Estimates, from a fitted model

Columns: ML-estimated heat of formation [eV/atom]; ML-estimated average volume per atom [Å^3]; ML-estimated temperature of fusion [kelvins]; ML-estimated nanoindentation hardness [GPa]; ML-estimated incompressibility [GPa]
K2MoF8 is -2.79 15.62 580 1.03 19.1
BaAlSeCl9 is -1.51 29.2 500 1.12 13.4
MgAg₂GeSe₄ is -0.54 25.2 1100 1.83 48.6
AsIr₃ is -0.13 14.39 1800 6.5 269
GaO₂ is -1.75 10.30 1600 11.6 193
GdTm₂ is -0.10 30.8 1600 0.70 43.3
NbSeBr is -1.13 23.2 1300 3.02 33.2
Co₂AlGe is -0.43 11.76 1600 8.0 186